Machine-learning estimates, not calculations

[ML-HSE06] β-Ga2O3, Na_Ga-O_i pair (remark: shallow levels aren't counted): +1/0 charge-state transition energy above the VBM = 1.08 eV
[surrogate HSE06] wurtzite BeO, Ga_O-Cr_i pair (remark: shallow levels aren't counted): thermodynamic charge transition level (+2/+1) from the valence band = 3.05 eV
[ML-HSE06] monoclinic HfO2, B substituting for Hf adjacent to one Sn atom in place of a host Hf atom (remark: shallow levels aren't counted): +2/+1 ionization level above the VBM = 0.36 eV
[surrogate HSE06] antiferrodistortive SrTiO3, C on Sr's site next to a vacancy of Ti: binding energy of the +2 complex = 0.64 eV
[estimated HSE06] monoclinic ZrO2 (P21/c), Zn on Zr's site next to interstitial Ni (remark: shallow levels aren't counted): transition level below conduction band (0/-1) = 2.55 eV
[ML-predicted HSE06] CuAu-I ordered InGaAs2 (P-4m2), one Se atom in place of a host As atom with a single Ti atom replacing In as its nearest neighbour, an ordered alloy (remark: shallow levels aren't counted): transition level for +2/0 relative to the VBM = 0.59 eV
[ML-estimated HSE06] hexagonal La2O3 (P-3m1), interstitial Co with Cl at a site normally held by O as its nearest neighbour (remark: shallow levels aren't counted): ε(-1/-2) referenced to the valence band edge = 5.11 eV
[estimated r2SCAN] rhombohedral LaAlO3, Fe on interstitial sites, q = +3: migration energy = 2.01 eV
[ML-HSE06] cubic Sc2O3, C on O's site next to interstitial H: binding energy of the complex formed via C_O(0) + H_i(+1) → C_O–H_i(+1) = 1.61 eV
[ML-predicted HSE06] diamond cubic Si (Fd-3m), Pd substituting for Si beside substitutional In on the Si sublattice: binding energy for In_Si(-1) + Pd_Si(+1) → In_Si–Pd_Si(0) = 0.99 eV
[ML-HSE06] fluorite CaF2, Ga on F's site next to Hf on Ca's site: binding energy (positive if they attract) (between neutral defects) = 4.24 eV
[surrogate HSE06] wurtzite GaN, single As atom replacing N adjacent to Fe at an interstitial site: stabilization energy of the pair in As_N(0) + Fe_i(+2) → As_N–Fe_i(+2) = 0.5 eV
[ML-r2SCAN] SiC (F-43m), Fe migration by the vacancy mechanism, 3C, on Si's site, paired with a vacancy of Si, charge +2: migration barrier = 6.03 eV
[ML-estimated HSE06] zinc-blende GaAs, Si at an As site paired with W at a Ga site: pair binding energy at total charge +1 = 0.88 eV
[ML-estimated HSE06] zinc-blende SiGe (F-43m), extra F atom between lattice sites adjacent to N at a site normally held by Ge, an ordered alloy (remark: shallow levels aren't counted): transition level below conduction band (0/-2) = 0.02 eV
[ML-estimated HSE06] rutile SnO2, H_i defect and Re occupying one Sn site side by side (remark: shallow levels aren't counted): +3/+2 transition level relative to the CBM (downward) = 0.96 eV
[ML-predicted HSE06] zinc-blende ZnSe, Ge_Zn-Cl_i complex: complex binding energy, Ge_Zn(+2) + Cl_i(-1) → Ge_Zn–Cl_i(+1) = 1.02 eV
[ML-HSE06] crystalline InGaZnO4, with Ga and Zn ordered in rows, complex of a B_In substitution and an Y atom occupying a Zn site (remark: shallow levels aren't counted): ε(+2/+1) above the valence band maximum = 0.09 eV
[ML-predicted HSE06] romarchite (SnO), O vacancy beside substitutional Li on the Sn sublattice (remark: shallow levels aren't counted): transition level above valence band (+1/-1) = 0.58 eV
[ML-predicted HSE06] alpha-quartz SiO2 (P3221), As-on-O substitution immediately neighbouring one B atom in place of a host Si atom (remark: shallow levels aren't counted): +2/+1 charge-state transition energy above the VBM = 1.38 eV
[estimated HSE06] HfZrO4 (Pc), Ca_Hf-Mg_Hf pair, an ordered alloy (remark: shallow levels aren't counted): energy of the -2/-4 transition above the valence band top = 1.84 eV
[ML-HSE06] wurtzite ZnO, Ge_Zn-V_Zn pair with charge 0: migration barrier = 1.72 eV
[surrogate HSE06] germanium, Be replacing a Ge atom next to O on the Ge site: neutral-state association energy = 2.17 eV
[ML-predicted HSE06] h-BN (P63/mmc), Sn substituting for B and interstitial Cu on neighbouring sites (remark: shallow levels aren't counted): location of ε(+2/+1) above the valence band edge = 1.91 eV